Surrogate-model predictions

Compound  Space group  System  Functional  Result
Al2O3  C2/m  ruthenium migration by the interstitial mechanism, θ-phase, charge +3  surrogate r2SCAN  migration barrier 1.23 eV
SiC  -  In interstitial with charge +1, 3C  estimated r2SCAN  migration barrier 2.43 eV
YF3  -  Ga interstitial [+3], orthorhombic  ML-predicted HSE06  migration energy 1.56 eV
cuprite Cu2O  -  0 state of interstitial Ar atoms  ML-estimated HSE06  migration energy 0.33 eV
BeO  P63mc  Ru(i) [+3], wurtzite  ML-estimated HSE06  long-range migration barrier 2.24 eV
CdTe  -  Si_i^+4, zinc-blende  ML-estimated r2SCAN  migration barrier 1.32 eV
rhombohedral LaAlO3  -  +4 state of mobile interstitial Si  ML-r2SCAN  long-range migration barrier 2.37 eV
HfO2  -  mobile interstitial Mn, q = +1, monoclinic  ML-r2SCAN  activation energy for migration 3.04 eV
CaF2  -  vacancy-mediated Ta_Ca (V_Ca partner), q = +1, fluorite-type  ML-predicted r2SCAN  migration barrier 2.7 eV